Estimated by a model fitted to DFT

Crystal, Theory, Remark, Interface separation energy [J/m²]
hexagonal NbSi2(0001)/tetragonal InGaAs2(001) [zincblende (100)] interface, surrogate r²SCAN+rVV10, this method failed a lab check: work of separation, 1.67
Fd-3m LaRh2(110) on Pm-3n Nb3Ge(110), surrogate r²SCAN+rVV10, -, 5.34